1. Ba4Sb2Te (space group I-42d, No. 122): ML-r2SCAN+rVV10 G 19 GPa
2. BrClGeS (space group Pna21, No. 33), neutral chlorine vacancy, at the Cl-rich extreme: ML-r2SCAN+rVV10 E_f 2.3 eV